crystal, space group, system, theory, remark, result
Pt3Sn (111)/polar orthorhombic hafnia-structured ZrO2 (210) interface, -, -, ML-r²SCAN+rVV10 with HSE06 band edges, -, Schottky barrier height for electrons 2.63 eV
BaMgTi4O8, Pm, -, ML-hybrid DFT (HSE06), -, predicted electronic band gap 1.48 eV
Mo (110)/MgSiN2 (010) interface, -, -, ML-r²SCAN+rVV10 with HSE06 band edges, -, Schottky barrier height for electrons 2.59 eV
MnHfZr6, "P4/mmm, no. 123", -, ML-DFT (r2SCAN), -, predicted electronic band gap 0.00 eV
In2S3, "I4_1/amd, no. 141", Cl replacing S (Cl_S), ML-hybrid DFT (HSE06), further charges may be stable, charge-state transition level (0/+1) referenced to the VBM 1.85 eV
InAs3O9, "Cc, no. 9", -, ML-DFT (r2SCAN), -, m_h* 7.4 m₀
stack with a mixed oxide of lead (75%) and zirconium (25%) between amorphous SiO2 and amorphous HfO2, -, -, ML-DFT (r2SCAN), a learned potential made the glass; this method failed a lab check; the HfO2 is largely crystalline, V_th shift -0.726 V
amorphous Sn59As30W11 oxide, -, -, ML-r²SCAN+rVV10, a learned potential made the glass, formation energy relative to the pure elements -1.72 eV per atom
Sc2W3O12, "Pbcn, no. 60", -, ML-DFT (r2SCAN), -, electron effective mass 1.91 m₀
Mg3HgSe4, P-43m, Sc on Mg's site, ML-hybrid DFT (HSE06), further charges may be stable, charge-state transition level (0/+1) referenced to the VBM 2.32 eV
Co3B/AlGaN2 (0001) Schottky junction, -, -, ML-DFT (r2SCAN), -, interface energy 2.40 J/m2
"amorphous SiBaNbON (24.1 at.% Si, 10.3 at.% Ba, 3.8 at.% Nb, 49.4 at.% O and 12.4 at.% N)", -, -, ML-r²SCAN+rVV10, a learned potential made the glass, density 3.76 g/cm3
Ag2BiCuF8, "P-1, no. 2", -, ML-DFT (r2SCAN), -, predicted electronic band gap 0.00 eV
LaVO4, P21/c, "O migration by the vacancy mechanism, charge: -2, path: the easiest", ML-HSE06 on a learned potential's paths, -, barrier height for migration 0.44 eV
MnIrSe4, P2/m, -, ML-hybrid DFT (HSE06), -, predicted electronic band gap 0.00 eV
CaIr2P2, "P3_221, no. 154", Ge replacing P (Ge_P), ML-r²SCAN with HSE06 band edges, further charges may be stable, charge-state transition level (-1/0) referenced to the VBM 0.00 eV